# Properties predicted by machine learning (not calculations)

ML-r²SCAN shifted to the HSE06 gap with spin–orbit coupling predicts that monoclinic antimony telluride (Sb2Te3) in C2/m has an α_direct at λ = 589 nm of 82.1 per μm. ML-r²SCAN shifted to the HSE06 gap gives hexagonal Rb3TaF8 in P63mc an α_direct at λ = 589 nm of 0.0 per μm. ML-r²SCAN+rVV10 shifted to the HSE06 gap predicts that triclinic C18H20As4 in P-1 has an α_direct at λ = 589 nm of 0.0 per μm. ML-r²SCAN shifted to the HSE06 gap predicts that tetragonal beryllium diphosphide (BeP2) in P43212 has an α_direct at λ = 589 nm of 0.0 per μm.